rhombohedral ReW3TaHf (R3m), (10-14) surface plane | ML-r2SCAN | meta-GGA (r2SCAN) adsorption energy for *O: -2.94 eV